Output of a DFT surrogate

Formula; Space group; Functional; Orientation-averaged linear expansion coefficient α(300 K) [ppm/K]
ScAl2B6; P6/mmm, #191; ML-DFT-r2SCAN; 8.4